At the ML-r2SCAN meta-GGA level, non-crystalline ZrO2-MgO-TiO2-Na2O (molar ratio 60.1:24.9:11.4:3.6) (remark: a learned potential made the glass) shows a static relative permittivity εr of 20.3.
According to ML-r2SCAN meta-GGA, non-crystalline ZrO2-La2O3-Al2O3-Nb2O5 (molar ratio 58.2:20.6:17:4.3) (remark: a learned potential made the glass) has a static relative permittivity εr of 20.8.
At the ML-r2SCAN meta-GGA level, non-crystalline H12N48Si40 (2.571 g/cc) (remark: a learned potential made the glass) shows a static relative permittivity εr of 7.40.
At the ML-r2SCAN meta-GGA level, non-crystalline Se59Sn22As19 (remark: a learned potential made the glass) shows a static relative permittivity εr of 18.6.
According to ML-r2SCAN meta-GGA, amorphous Si64Al27B9 oxide (remark: a learned potential made the glass) has a static relative permittivity εr of 4.47.
At the ML-r2SCAN meta-GGA level, amorphous Sb32As12Ge4Se52 (remark: a learned potential made the glass) shows a static relative permittivity εr of 22.4.
At the ML-r2SCAN meta-GGA level, amorphous Zr57N43 at 2.671 g/cm³ (remark: a learned potential made the glass) shows a static relative permittivity εr of 17.8.
At the ML-r2SCAN meta-GGA level, non-crystalline SnO2-ZnO-GeO2-Al2O3 (molar ratio 62.8:22:10.5:4.7) (remark: a learned potential made the glass) shows a static relative permittivity εr of 13.6.
At the ML-r2SCAN meta-GGA level, amorphous Al55Si36Cr9 oxynitride with 18% N (remark: a learned potential made the glass) shows a static relative permittivity εr of 7.9.
At the ML-r2SCAN meta-GGA level, non-crystalline Se30Ge28S23Te19 (remark: a learned potential made the glass) shows a static relative permittivity εr of 10.1.
According to ML-r2SCAN meta-GGA, non-crystalline Si60Se20Te11Ge9 (remark: a learned potential made the glass) has a static relative permittivity εr of 12.8.
At the ML-r2SCAN meta-GGA level, non-crystalline SnO2-MgO-SiO2 (molar ratio 62:28:10) (remark: a learned potential made the glass) shows a static relative permittivity εr of 12.7.
At the ML-r2SCAN meta-GGA level, non-crystalline SiO2-GeO2-WO3-In2O3 (molar ratio 33.5:31.3:23.5:11.7) (remark: a learned potential made the glass) shows a static relative permittivity εr of 7.35.
At the ML-r2SCAN meta-GGA level, non-crystalline SiO2-In2O3 (molar ratio 90.7:9.3) (remark: a learned potential made the glass) shows a static relative permittivity εr of 5.15.
At the ML-r2SCAN meta-GGA level, non-crystalline P2O5-ZrO2 (molar ratio 60:40) (remark: a learned potential made the glass) shows a static relative permittivity εr of 7.19.
According to ML-r2SCAN meta-GGA, non-crystalline ZrO2-TiO2 (molar ratio 92:8) (remark: a learned potential made the glass) has a static relative permittivity εr of 24.4.